Surrogate-model predictions

We ran ML-r2SCAN+rVV10 on orthorhombic SrCaSi(001) with a cubic Ir(111) overlayer (remark: this method failed a lab check: work of separation) and found that its ideal work of separation (W_sep) is 3.31 J m-2.
When TiN(001)/OsO2(101) (rutile type) is calculated with ML-r2SCAN+rVV10 (remark: this method has passed no lab check, and failed one on pairs that react), the separation work is 2.57 J m-2.
When orthorhombic YSi(010) with a fcc Pb(100) overlayer is calculated with ML-r2SCAN+rVV10, the ideal work of separation (W_sep) is 1.38 J m-2.
We ran ML-r2SCAN+rVV10 on rhombohedral NaErS2(0001) with a tetragonal SrTiN2(001) overlayer and found that its ideal work of separation (W_sep) is 0.74 J m-2.